Estimates for ideal, clean interfaces

{"compound": "AuSn (101̄1) on a BaSiF₆ (112̄0) substrate", "method": "ML-estimated r2SCAN+rVV10", "remark": "this method failed a lab check: work of separation", "separation work [J m⁻²]": 0.32}
{"compound": "IrO₂ (110) on a ScPd₃ (100) substrate", "method": "ML-estimated r2SCAN+rVV10", "separation work [J m⁻²]": 3.82}
{"compound": "CuAl₂ (110) on an YPt₃ (110) substrate", "method": "ML-estimated r2SCAN+rVV10", "separation work [J m⁻²]": 4.87}
{"compound": "I4/mmm Pa(101) on F-43m BP(111)B", "method": "ML-estimated r2SCAN+rVV10", "remark": "this method failed a lab check: work of separation", "separation work [J m⁻²]": 3.49}
{"compound": "P4/nmm LaOBr(001) on R-3c InF3(11-20)", "method": "ML-estimated r2SCAN+rVV10", "separation work [J m⁻²]": 0.79}
{"compound": "NbSe₃ (101̄) on a Mo (110) substrate", "method": "ML-estimated r2SCAN+rVV10", "separation work [J m⁻²]": 1.84}
{"compound": "NbRu (110) on a RuGa₂ (010) substrate", "method": "ML-estimated r2SCAN+rVV10", "remark": "this method failed a lab check: work of separation", "separation work [J m⁻²]": 4.1}
{"compound": "Ta (110) on a CdTe (110) substrate", "method": "ML-estimated r2SCAN+rVV10", "remark": "this method failed a lab check: work of separation", "separation work [J m⁻²]": 1.89}